Surrogate-model predictions

## 4H-SiC, diffusion of the $\mathrm{Hf_{Si}}$-$\mathrm{V_{Si}}$ complex, -2 charge state
estimated r2SCAN results
migration barrier: 3.56 eV